{"formula": "junction between InxAl1−xAs (x = 0.8125) and Al0.1875Ga0.8125As0.125Sb0.875, pseudomorphic on InAs(001)", "xc": "ML-HSE06 with spin–orbit coupling", "remark": "this method failed a lab check", "Ec(Al0.1875Ga0.8125As0.125Sb0.875) - Ec(In0.8125Al0.1875As) [eV]": 0.7}
{"formula": "junction between InxAl1−xAs (x = 0.5625) and InxGa1−xP (x = 0.5), pseudomorphic on InP(110)", "xc": "ML-HSE06 with spin–orbit coupling", "remark": "this method failed a lab check", "Ec(In0.5Ga0.5P) - Ec(In0.5625Al0.4375As) [eV]": -0.2}